# Output of a DFT surrogate

ML-r2SCAN with HSE06 band edges run on CrO64Si31 [C2, monoclinic], Si_i, at the chemical potential limit most favorable to the defect (remark: further charges may be stable) finished: formation energy with Fermi level in mid gap = 5.08 eV
ML-r2SCAN+rVV10 with HSE06 band edges run on AsCuGa2Te2 [I-4m2, tetragonal], Mg_Cu, at the chemical potential limit most favorable to the defect (remark: further charges may be stable) finished: formation energy with Fermi level in mid gap = 0.70 eV
ML-r2SCAN with HSE06 band edges run on Ba4Nb2TeO12 [R3m], Ti on Nb's site, in the growth that favours it most (remark: further charges may be stable) finished: formation energy with Fermi level in mid gap = -0.52 eV
ML-r2SCAN with HSE06 band edges run on AlCu2Se4Ti [I-4, tetragonal], V_Al, at the chemical potential limit most favorable to the defect (remark: further charges may be stable) finished: formation energy with Fermi level in mid gap = 0.89 eV
an ML model of the study of a defect (r2SCAN, against HSE06's band edges) run on InO6Y3 [R-3, rhombohedral], Rh_i (remark: further charges may be stable) finished: defect's formation energy in mid-gap, under the growth that favours it = 3.79 eV
an ML model of the study of a defect (r2SCAN, against HSE06's band edges, with one trapped carrier's self-interaction removed) run on Cs4FeMg4Sb2Te4 [P21/c, monoclinic], H_i (remark: further charges may be stable) finished: defect's formation energy in mid-gap, under the growth that favours it = 1.17 eV
ML-r2SCAN+rVV10 with HSE06 band edges run on GeSi2As3 [C2/m], N on As's site, in the growth that favours it most (remark: further charges may be stable) finished: formation energy with Fermi level in mid gap = 1.98 eV
ML-r2SCAN with HSE06 band edges run on Ga8Se9 [P3m1, trigonal], N_Se, at the chemical potential limit most favorable to the defect (remark: further charges may be stable) finished: formation energy with Fermi level in mid gap = 1.42 eV
ML-r2SCAN with HSE06 band edges run on ordered Cd0.2Zn0.8Se0.8S0.2 [Imm2, orthorhombic], Ag_Cd, at the chemical potential limit most favorable to the defect (remark: further charges may be stable) finished: formation energy with Fermi level in mid gap = 0.23 eV
ML-r2SCAN with HSE06 band edges run on GeS4Sr2 [Pnma, orthorhombic], V_Ge, at the chemical potential limit most favorable to the defect (remark: further charges may be stable) finished: formation energy with Fermi level in mid gap = 2.43 eV
ML-r2SCAN+rVV10 with HSE06 band edges run on AgIn3P2Se2 [P-4m2], Sr on Ag's site, in the growth that favours it most (remark: further charges may be stable) finished: formation energy with Fermi level in mid gap = 1.06 eV
ML-r2SCAN with HSE06 band edges run on ordered InSb0.5P0.5 [I-42d, tetragonal], In_P, at the chemical potential limit most favorable to the defect (remark: further charges may be stable) finished: formation energy with Fermi level in mid gap = 1.50 eV